Estimates for ideal, clean interfaces

Q: What does ML-r2SCAN+rVV10 give for Fm-3m ScS(100) on Cmcm BaCu4S3(010) (remark: this method failed a lab check: work of separation)?
A: The work of separation is 0.4 J/m².

Q: What does ML-r2SCAN+rVV10 give for a Hf5Si3(0001)/RhTe(10-11) junction?
A: The work of separation is 3.9 J/m².